Predictions of a model fitted to DFT for materials that may not exist (not calculations):

We ran ML-DFT (r2SCAN) on PbTi2O5 (space group Pbam, orthorhombic) (remark: without LO-TO splitting) and found that its ω_max(Γ) is 816 1/cm.
We ran ML-r²SCAN+rVV10 on a (10-1)-oriented surface of Pb3(BS3)2 (space group C2/m, monoclinic) and found that its ionization potential is 5.34 eV.
When a-Fe50B43Ga7 is calculated with ML-DFT (r2SCAN) (remark: a learned potential made the glass; the modulus is about 15% above a fully relaxed glass's), the elastic modulus is 213 GPa.
We ran ML-HSE06 + spin-orbit coupling on an Al0.0625Ga0.9375Sb/Hg0.5Mg0.5S0.25Se0.4375Te0.3125 heterostructure, strained to InP (110) (remark: this method failed a lab check) and found that its valence band step from Hg0.5Mg0.5S0.25Se0.4375Te0.3125 to Al0.0625Ga0.9375Sb is 1.26 eV.
When PdCu5Au6 (space group Cmmm, orthorhombic) is calculated with ML-DFT (r2SCAN), the plasma energy is 7.15 eV.
We ran ML-r²SCAN+rVV10 with HSE06 band edges on GeSe(001) (Pnma) on a SrIn2P2(0001) (P63/mmc) substrate and found that its valence band step from SrIn2P2 to GeSe is -0.39 eV.
When Ca3EuO4F (space group I4/mcm, tetragonal) is calculated with ML-hybrid DFT (HSE06), the high-frequency dielectric constant ε_∞ is 3.38.
When a-Si0.9H0.1 (mass density 2.258 g cm⁻³) is calculated with ML-DFT (r2SCAN) (remark: a learned potential made the glass), the static k value is 15.5.
When a-SiO2-Al2O3-La2O3 (molar ratio 65.8:31.5:2.7) is calculated with ML-hybrid DFT (HSE06) (remark: a learned potential made the glass), the predicted E_g including tail states is 5.63 eV.
When a (001)-oriented surface of AlSi2P (space group P21/c, monoclinic) (from the bulk band edges) is calculated with ML-hybrid DFT (HSE06), the ionization potential is 5.35 eV.
We ran ML-DFT (r2SCAN) on amorphous Sc53Ca47 (remark: a learned potential made the glass) and found that its energy of formation from the elements is 0.13 eV atom⁻¹.
When KTa0.25Nb0.75O3/PbHf0.25Sn0.75O3 on Ca0.5Pb0.5HfO3(001) is calculated with an ML model of a dielectric-dependent hybrid + spin-orbit coupling (remark: this method failed a lab check), the conduction band step from KTa0.25Nb0.75O3 to PbHf0.25Sn0.75O3 is 0.99 eV.
When Sr8HfZrTi2O16 (space group Cm, monoclinic) is calculated with ML-DFT (r2SCAN), the modulus of rigidity is 67 GPa.
When Mn on Hf's site in Ca2HfO4 (space group Pbam) (in the growth that favours it most) is calculated with ML-r²SCAN with HSE06 band edges (remark: further charges may be stable), the formation energy with the Fermi level at midgap is 0.70 eV.
When selenium at the fluorine position (SeF) in magnesium difluoride (space group P-6m2, hexagonal) is calculated with ML-r²SCAN+rVV10 with HSE06 band edges (remark: further charges may be stable), the (0/1-) defect level above the top of the valence band is 5.54 eV.
When the 4H-SiC/amorphous Mg0.5Dy0.5O1.09N0.27 interface is calculated with ML-r²SCAN with hybrid band edges (remark: a learned potential made the glass; this method failed a lab check; 4f levels left out), the conduction band discontinuity (Mg0.5Dy0.5O1.09N0.27 minus 4H-SiC) is -0.18 eV.
We ran ML-HSE06 with spin-orbit coupling where it matters, averaged at 300 K, over all directions on MgAl2As2Se (space group Cmc21, orthorhombic) (carriers: holes) and found that its average effective mass of holes with the HSE06 hybrid functional is 0.82 m_e.
We ran ML-DFT (r2SCAN) on Ba3Pd4Mo2In2 (space group Pmm2, orthorhombic) and found that its predicted VBM–CBM gap is 0.00 eV.
We ran ML-HSE06 + spin-orbit coupling on an Al0.0625Ga0.9375As0.625P0.375/CdSe heterostructure, strained to GaAs (001) (remark: this method failed a lab check) and found that its valence band step from CdSe to Al0.0625Ga0.9375As0.625P0.375 is 0.45 eV.
When interstitial beryllium (Be_i) diffusion in Be2CoTa2O8 (space group P21/c, monoclinic) (ion charge: 2, path: the easiest) is calculated with ML-HSE06 on a learned potential's paths, the migration energy is 1.14 eV.
We ran ML-r²SCAN+rVV10 on amorphous Y2O3/ZrO2-doped Bi2O3 (12.3 mol% Y2O3 and 11.3 mol% ZrO2) (remark: a learned potential made the glass) and found that its mass density is 7.82 g/cc.
When amorphous Co48Ta30Al14Fe8 alloy is calculated with ML-DFT (r2SCAN) (remark: a learned potential made the glass), the energy of formation from the elements is -0.04 eV atom⁻¹.
When Be39Ga2Co (space group P63/m, hexagonal) is calculated with ML-DFT (r2SCAN), the predicted VBM–CBM gap is 0.00 eV.
When Ta2MoO6 (space group P42/mnm) is calculated with ML-hybrid DFT (HSE06), the predicted VBM–CBM gap is 0.75 eV.
When CuInSe2(110) (I-42d) on a HfO2(001) (P42/nmc) substrate is calculated with ML-r²SCAN+rVV10 (remark: this method failed a lab check), the interface separation energy is 0.59 J/m².
We ran ML-r²SCAN+U on a (110)-oriented surface of K3Mn5Zn2P10O35 (space group P21/c, monoclinic) and found that its E_surf is 0.62 J/m².
When NaTlB2Cl8 (space group R-3, rhombohedral) is calculated with ML-r²SCAN+rVV10, the E_form is -1.40 eV atom⁻¹.
When a (001)-oriented surface of Sr15As7Pt5Rh7 (space group P21/m, monoclinic) is calculated with ML-DFT (r2SCAN), the E_vac − E_F is 2.34 eV.
When Li2SrBe3Mg4Al2N8 (space group C2/m, monoclinic) is calculated with ML-DFT (r2SCAN), the E_form is -1.05 eV atom⁻¹.
We ran ML-DFT (r2SCAN) on a (211)-oriented surface of Zr5CN4 (space group I4/m, tetragonal) and found that its E_vac − E_F is 2.37 eV.
When SiAs4Se8 (space group C222, orthorhombic) is calculated with ML-r²SCAN+rVV10, the E_form is -0.15 eV atom⁻¹.
When single-layer PdSe2 in contact with TiS2 is calculated with ML-r²SCAN+rVV10, the unrelaxed separation energy per unit area is 0.28 J/m².